Surrogate-model predictions

According to ML-HSE06, a bromine dopant on an oxygen site next to a tin dopant on a gallium site (Br_O–Sn_Ga) in β-Ga₂O₃ has a binding energy (positive if they attract) (between neutral defects) of -0.83 eV.
According to surrogate HSE06, the hydrogen interstitial next to the vanadium interstitial in beta-Si₃N₄ (space group P6₃/m, No. 176) has a binding energy (positive if they attract) (H_i(+1) + vanadium_i(+2) → H_i–vanadium_i(+3)) of -1.27 eV.
According to ML-HSE06, a sodium dopant on a boron site next to the boron self-interstitial (Na_B–Bᵢ) in h-BN (space group P6₃/mmc, No. 194) has a binding energy (positive if they attract) (Na_B(-1) + B_i(+1) → Na_B–B_i(0)) of 3.96 eV.
At the ML-predicted HSE06 level, Al on Ge's site next to interstitial F in rutile GeO2 (space group P42/mnm) shows a binding energy (positive if they attract) (Al_Ge(-1) + F_i(0) → Al_Ge–F_i(-1)) of 0.41 eV.
According to estimated HSE06, a copper dopant on a hafnium site next to the oxygen vacancy (Cu_Hf–V_O) in polar orthorhombic HfO₂ (space group Pca2₁, No. 29) has a binding energy (positive if they attract) (between neutral defects) of 6.82 eV.
At the ML-predicted HSE06 level, a beryllium dopant on an indium site next to a phosphorus dopant on an indium site (Be_In–P_In) in bixbyite In₂O₃ shows a binding energy (positive if they attract) (Be_In(+1) + P_In(+2) → Be_In–P_In(+3)) of 0.62 eV.
According to surrogate HSE06, a sulfur dopant on a nitrogen site next to a titanium dopant on a gallium site (S_N–Ti_Ga) in GaN has a binding energy (positive if they attract) (between neutral defects) of 0.29 eV.
According to surrogate HSE06, a zirconium dopant on an aluminum site next to the fluorine interstitial (Zr_Al–Fᵢ) in corundum (Al₂O₃) has a binding energy (positive if they attract) (Zr_Al(+1) + F_i(0) → Zr_Al–F_i(+1)) of 0.56 eV.